Q: What does ML-r2SCAN give for Mo2SnC in P63/mmc?
A: The electrical resistivity at 300 K is 32 μΩ cm.

Task: estimate the ML-PBEsol with spin–orbit coupling result for Hf₂Ti₂Co₃Ir₃Pd₃Pt₃ in I4/m.
Answer: electrical resistivity at 300 K 34 μΩ cm